Machine-learning estimates, not calculations

| Crystal | Functional | Remark | Result |
|---|---|---|---|
| P4_2/mnm TaO2(100)/Pm-3m RbGeI3(110) | ML-predicted r2SCAN+rVV10 | this method failed a lab check: work of separation | interface separation energy 0.39 J m⁻² |
| I4/m Ti4O5(001)/F-43m GaN(100) | ML-predicted r2SCAN+rVV10 | this method failed a lab check: work of separation | interface separation energy 4.29 J m⁻² |
| Im-3m Nb(110) on P-3m1 BaMg2As2(0001) | ML-predicted r2SCAN+rVV10 | this method failed a lab check: work of separation | interface separation energy 1.63 J m⁻² |
| P6/mmm NbB2(0001) on P-3m1 HfS2(0001) | ML-predicted r2SCAN+rVV10 | this method failed a lab check: work of separation | interface separation energy 2.12 J m⁻² |
| Cd(0001) on top of V2O5(001) (shcherbinaite type) | ML-predicted r2SCAN+rVV10 | this method failed a lab check: a work of adhesion's change between two substrates | work of interfacial separation per unit area 0.63 J m⁻² |
| Fm-3m VH2(111)/R-3m CaGa2As2(10-14) | ML-predicted r2SCAN+rVV10 | this method failed a lab check: work of separation | interface separation energy 0.84 J m⁻² |
| Fm-3m Pb(100) on P6222 NbSi2(10-10) | ML-predicted r2SCAN+rVV10 | - | interface separation energy 1.73 J m⁻² |
| Pna2_1 CdP2(010)/Pnma SrCO3(101) | ML-predicted r2SCAN+rVV10 | - | interface separation energy 0.58 J m⁻² |
| Pm-3m BaMoO3(100)/Pbam Bi2Al4O9(001) | ML-predicted r2SCAN+rVV10 | this method failed a lab check: work of separation | interface separation energy 1.11 J m⁻² |
| Pmmn Ag3Sn(001)/R-3m KLuS2(10-11) | ML-predicted r2SCAN+rVV10 | this method failed a lab check: work of separation | interface separation energy 0.46 J m⁻² |
| Fm-3m BaF2(110)/Pnma YF3(101) | ML-predicted r2SCAN+rVV10 | - | interface separation energy 0.47 J m⁻² |
| I4_1/amd ThSiO4(110)/Pnma Sr2Si(100) | ML-predicted r2SCAN+rVV10 | - | interface separation energy 0.91 J m⁻² |